Estimates, from a fitted model

# ML-estimated thermal conductivity [W m⁻¹ K⁻¹]; ML-estimated Debye temperature θ_D [K]; ML-estimated average atomic volume [Å³ per atom]; ML-estimated hardness H [gigapascals]
Ba5Eu8Pb4O21 (barium europium lead oxide) is 2.19, 290, 16.6, 5.5
FeY2O4 (iron yttrium oxide) (Fd-3m) is 3.66, 450, 13.6, 7.7
CoBiTe is 2.81, 240, 22, 4.35
Ho2O17Sr6Ti4 is 2.38, 490, 13.1, 8.8
Ba2Li8ZrAg4O10 is 1.29, 370, 12.9, 4.11
Pb0.84Sn0.16S (lead tin sulfide) is 0.76, 200, 26, 0.73
SrGa2C2O7 is 2.10, 380, 12.6, 4.33
La4Ge3Se6O6 is 1.53, 260, 21, 4.06